Compound  Symmetry  Theory  Remark  Predicted band gap [eV]
Cs3Mg4InTe4Se3  R3m  ML-HSE06  -  2.05
K3Sc3SnS8  R-3m  ML-HSE06  -  1.66
Y20Zr9N32  R32  ML-HSE06  -  1.31
K2Cu3AlTe4  C222  ML-evGW0  -  1.89
ZnCuBi  P63mc  ML-HSE06  -  0.00
CdSiPbCF12  R3  ML-HSE06  -  6.88
Mn3Cr3Te8  R-3m  ML-HSE06  -  0.00
RbNaPtF6  P312  ML-HSE06  -  5.14
Fr3VO(CO3)(O2)2  Cm  ML-HSE06  -  4.24
Th2CdZnAs2N2  R-3m  ML-HSE06  -  1.22
Fr4CeY3In4S14  R-3m  ML-HSE06  -  2.26
CrGeNbSe4  Cm  ML-HSE06  -  0.10
Li2Ca2Sn2Te5  C2  ML-DD-r2SCANH with spin-orbit coupling  -  1.25
ordered Sr0.5Ca1.5GdNO6  P-1  ML-HSE06  -  4.15
LiSmW2O8  I-4  ML-HSE06  4f levels left out  5.49
ZnFeAlO4  Imma  ML-HSE06  -  3.27
S4I9Br3Cl4  I-43m  ML-HSE06  -  1.98
Mn2Ag9GeO12  C2  ML-HSE06  -  0.29
SiNBr  Pca21  ML-HSE06  -  5.38
Y12In11AlS36  Pm  ML-HSE06+D3  -  2.83
HfTiSb8Mo2  P-62m  ML-HSE06  -  0.00
CsP3Pb4F24  C2  ML-HSE06  -  6.87
Cs2ThTi2Sb3Se5S9  P-1  ML-HSE06  -  1.88
LiSiAgTe2S  Cmc21  ML-HSE06  -  1.87
La6BiSbPdS9  P4/mmm  ML-HSE06  -  0.11
C14H18CuNO3  P-1  ML-HSE06  -  3.60
TiFe4Si3  P4/mmm  ML-HSE06  -  1.22
Ni4Sn3MoP16O48  P1  ML-PBE0  -  3.68
LaIr2SnAs  P4/nmm  ML-HSE06  -  0.00
C2H7NdO8S  P21  ML-HSE06  4f levels left out  6.97
YMgCdPdF9  C2/c  ML-DD-r2SCANH with spin-orbit coupling  -  6.46
Ca16La7MnSn16  C2  ML-HSE06  -  0.00